A machine-learned model estimated all of the following values to approximate the stated functional; they are not calculations or measurements. Some random noise has been added.

Turning to Li on Ge's site next to interstitial N in diamond-cubic Ge (Fd-3m), the surrogate HSE06 pairing energy for neutral defects (energy released on pairing) amounts to 1.8 eV.
For the defect in diamond-cubic germanium made by adding an interstitial lithium atom to the Ga2V complex, surrogate HSE06 gives the incremental binding energy (separate cluster and interstitial minus the combined complex, all neutral) as 1.3 eV.
The surrogate HSE06 result for the sequential binding energy (energy with which the preformed neutral cluster holds one further neutral interstitial) of carbon at an interstitial site trapped by a monovacancy with one Si substituted in its first shell in diamond-cubic Ge (Fd-3m) is 4.79 eV.
The overall cluster binding energy (all species neutral, positive when more stable than the fully separated parts) for the dopant-decorated vacancy Zn3InV in diamond-cubic Ge, according to surrogate HSE06, is 3.68 eV.
The value we adopt for the surrogate HSE06 E_bind (positive if bound) for neutral defects of a Ti–Mn defect pair (Ti_Si–Mn_i) in silicon is about 1.9 eV.
For the interstitial trapping energy for a vacancy decorated with three Be on adjacent substitutional sites in diamond-cubic Ge (Fd-3m) with the B_i defect attached (remark: all defects neutral), the surrogate HSE06 value is 3.08 eV.
System: a bromine–nitrogen defect pair (Br_Si–N_i) in Si; functional: surrogate HSE06; E_bind (neutral pair from neutral constituents, positive means attraction): about 1.46 eV.
